Rough figures, taken from calculations and perturbed at random.

The approximate PBE0 prediction for the (3-/4-) charge transition level above the VBM of a complex of a Zr-for-Hf substitution and a Ta-for-Hf substitution in ferroelectric orthorhombic hafnium(IV) oxide (remark: some electrons of Ta_Hf–Zr_Hf(-4) may be the host's own) is about 6.3 eV.
What does approximate DFT-r2SCAN give for the (4+/2+) charge transition level above the VBM of a C-for-O substitution in rutile tin(IV) oxide (P4_2/mnm) (remark: C_O(+4) may not be converged; the host may rearrange around C_O(+4))? about 0.4 eV.
Approximate DFT-r2SCAN (2+/+) charge transition level above the VBM for a complex of an As-on-B antisite defect and an As-on-B antisite defect in cubic boron monoarsenide: -0.02 eV.
Our approximate DFT-HSE06 estimate of the (2-/3-) charge transition level above the VBM for a complex of an Y-for-Zr substitution and a Ti-for-Hf substitution in monoclinic hafnium zirconate (Pc, ordered mixed crystal) is 5.69 eV.
Density functional theory with approximate DFT-HSE06 puts the (0/-) charge transition level above the VBM for a complex of a missing Al atom and a Si-for-Al substitution in theta-aluminum(III) oxide (remark: the host may rearrange around Si_Al–v_Al(0); the host may rearrange around Si_Al–v_Al(-1)) at 0.96 eV.
The approximate DFT-HSE06 result for the (+/0) charge transition level above the VBM of Mg on B's site next to S on N's site in BN (F-43m) is 0.3 eV.
Approximate DFT-HSE06 puts the (0/2-) charge transition level above the VBM for a complex of S on a lattice site and Pt on a lattice site in c-elemental silicon at about 0.92 eV.
For the (2+/0) charge transition level above the VBM for a complex of a F-for-O substitution and an As-for-Si substitution in alpha-quartz silicon(IV) oxide, the approximate PBE0 value is 2.53 eV.
Our approximate PBE0 estimate of the (-/3-) charge transition level above the VBM for a complex of a Sr-for-Hf substitution and an Al-for-Hf substitution in orthorhombic hafnium(IV) oxide (Pca2_1) (remark: the host may rearrange around Al_Hf–Sr_Hf(-1)) is 2.72 eV.
For a complex of a H interstitial and a missing Hf atom in monoclinic hafnium zirconate (Pc, ordered mixed crystal) (remark: the host may rearrange around v_Hf–H_i(0)), approximate DFT-r2SCAN gives the (0/-) charge transition level above the VBM as about 0.52 eV.
We report the approximate DFT-HSE06 (0/-) charge transition level above the VBM for a complex of a missing Si atom and a P-for-Si substitution in 3C-carborundum (remark: P_Si–v_Si can rearrange into a lower defect) as about 1.57 eV.
For Al on Ga's site next to interstitial N in wurtzite GaN (P63mc), approximate DFT-HSE06 gives the (3+/2+) charge transition level above the VBM as about -0.35 eV.
For Mo on In's site next to Sn on In's site in bixbyite In2O3 (Ia-3) (remark: at or just beyond a band edge in HSE06), the approximate DFT-r2SCAN (2+/+) charge transition level above the VBM is 1.99 eV.
Evaluating the (2-/3-) charge transition level above the VBM for a complex of a missing O atom and a F-for-O substitution in C-type yttrium sesquioxide (remark: at or just beyond a band edge in HSE06) with approximate DFT-r2SCAN gives about 5.1 eV.
For interstitial O in 4H-SiC (P63mc), the (+/0) charge transition level above the VBM expected from approximate DFT-HSE06 is about -0.2 eV.
